Estimates for ideal, clean interfaces

tetragonal XeF₂(101) covered by α-Ti₃SiC₂(0001) / estimated r2SCAN+rVV10 (remark: this method failed a lab check: work of separation) / work of separation 6.48 J/m²
P-3m1 Ba5Ta4O15(0001) on R-3m Ba3Nb2O8(0001) / estimated r2SCAN+rVV10 / work of separation 1.55 J/m²
fluorite-type PtIn₂(111) covered by cubic TaIr₃(100) / estimated r2SCAN+rVV10 / work of separation 3.14 J/m²
face-centered cubic Pt(111) covered by tetragonal Zr₂Si(101) / estimated r2SCAN+rVV10 / work of separation 5.24 J/m²
rhombohedral CaGa₂As₂(101̄4) covered by body-centered cubic Nb(111) / estimated r2SCAN+rVV10 (remark: this method failed a lab check: work of separation) / work of separation 2.42 J/m²
P63/mmc Ru(10-10) on Fm-3m Na2Te(110) / estimated r2SCAN+rVV10 (remark: this method failed a lab check: work of separation) / work of separation 1.49 J/m²
monoclinic ZrS₃(001) covered by orthorhombic ScSi(001) / estimated r2SCAN+rVV10 (remark: this method failed a lab check: work of separation) / work of separation 1.41 J/m²
Pm-3m PrHg(110) on Fm-3m ZrB12(100) / estimated r2SCAN+rVV10 / work of separation 2.85 J/m²